Estimates, from a fitted model

# ML-estimated hardness [GPa]; ML-estimated thermal conductivity [W/(m K)]; ML-estimated shear modulus [GPa]; ML-estimated Debye temperature Θ_D [kelvin]
Pt₃Si | 4.59 5.4 67 253
CuS₃SrY | 2.87 1.68 33.1 304
B₂O₅P (I4/mcm) | 8.5 7.8 35.9 535
rhodium monoboride | 14.1 40.0 111 517
HfNbTeTiZr | 4.88 10.5 55 255
Ba₂BeSb₂ | 2.20 1.25 19.8 195
CeFeGe | 6.3 2.90 37.3 264
Nb2MoC3 | 22.2 32.0 200 751
Ge₀.₅₇Si₀.₃₈Se | 1.66 1.94 14.0 197
Al₇B₃ | 5.2 143 56 594
Zr3MgN4 | 21.0 39.3 166 668
NbSi1.88Zn0.12 | 12.2 20.1 136 632
Cu₂Zr₃ | 3.99 13.7 40.0 291
TeZn₂ (P6₃/mmc) | 1.10 6.4 18.7 197
Ca2C | 2.99 5.8 25.5 379
ScTi | 1.41 20.0 34.5 360